Surrogate-model predictions

| Formula | Case | Method | Remark | Transition level above valence band (+2/0) [eV] |
|---|---|---|---|---|
| 4H-SiC | P_C-Sb_Si complex | ML-estimated HSE06 | shallow levels aren't counted | 2.68 |